Estimates, from a fitted model

Mn6Fe23 displays an ML-estimated melting temperature of 1500 K.
ZrCuP2O8 displays an ML-estimated static relative permittivity of 11.1.